Task: estimate the ML-r²SCAN result for the Cu–Sb exchange defect in rhombohedral Cu12Zn2Ca3Sb8As2 in R-3m (charge: 0).
Answer: formation energy of a close antisite pair 1.54 eV

Task: estimate the ML-HSE06 with spin-orbit coupling where it matters, over all directions result for orthorhombic InZnCsAs2 in Pnma (carriers: electrons).
Answer: conduction-band effective mass 0.120 m₀